Output of a DFT surrogate for real and hypothetical materials (not first-principles results)

| Formula | Symmetry | Case | Theory | Result |
|---|---|---|---|---|
| ordered Mg0.75Zn0.25Te | P-43m, no. 215 | - | ML-r2SCAN+rVV10 | lattice contribution to the thermal conductivity at 300 K (directional average, single isotope per element, r2SCAN + BTE) 11 W/mK |
| CaGeB2O6 | R-3, no. 148 | at 300 K | ML-r²SCAN | lattice thermal conductivity κ_pure of isotopically pure material 13 W/mK |
| Ca2BiNiO6 | P21/c | at 300 K | ML-r²SCAN | lattice thermal conductivity κ_pure of isotopically pure material 4 W/mK |
| NSb3Te6 | Cm, no. 8 | at 300 K | ML-r2SCAN+rVV10 | lattice thermal conductivity κ_pure of isotopically pure material 1.0 W/mK |
| PtMo2Se6 | C2/m, no. 12 | at 300 K | ML-r2SCAN+rVV10 | lattice thermal conductivity κ_pure of isotopically pure material 20 W/mK |
| Al3ScTe3N2 | F23, no. 196 | at 300 K | ML-r²SCAN | lattice thermal conductivity κ_pure of isotopically pure material 8 W/mK |
| melilite-type Be2Nd2SiO7 | - | at 300 K | ML-r²SCAN | lattice thermal conductivity κ_pure of isotopically pure material 9 W/mK |
| KNaLaCsB2O6 | P21/c, no. 14 | temperature: 300 | ML-r²SCAN | lattice contribution to the thermal conductivity at 300 K (directional average, single isotope per element, r2SCAN + BTE) 0.9 W/mK |
| Na3CuCl4 | Pmn21 | temperature: 300 | ML-r2SCAN+rVV10 | lattice contribution to the thermal conductivity at 300 K (directional average, single isotope per element, r2SCAN + BTE) 0.8 W/mK |
| CaCo(CO3)2 | R-3 | at 300 K | ML-r2SCAN+U | lattice thermal conductivity κ_pure of isotopically pure material 6 W/mK |
| MnNa2O3 | C2/m, no. 12 | at 300 K | ML-r2SCAN+U | lattice thermal conductivity κ_pure of isotopically pure material 11 W/mK |
| Nb2SiTe4 | P-1, no. 2 | temperature: 300 | ML-r2SCAN+rVV10 | lattice contribution to the thermal conductivity at 300 K (directional average, single isotope per element, r2SCAN + BTE) 14 W/mK |
| Mg2OTe | Pmmn, no. 59 | - | ML-r²SCAN | lattice contribution to the thermal conductivity at 300 K (directional average, single isotope per element, r2SCAN + BTE) 5 W/mK |
| Pb2As3O6Cl | Pnma, no. 62 | at 300 K | ML-r²SCAN | lattice thermal conductivity κ_pure of isotopically pure material 0.7 W/mK |
| Sr39LaCu15HgO64 | Cm | at 300 K | ML-r2SCAN+U | lattice thermal conductivity κ_pure of isotopically pure material 2.7 W/mK |
| ZnSc2OP2 | Cmc21 | temperature: 300 | ML-r²SCAN | lattice contribution to the thermal conductivity at 300 K (directional average, single isotope per element, r2SCAN + BTE) 5 W/mK |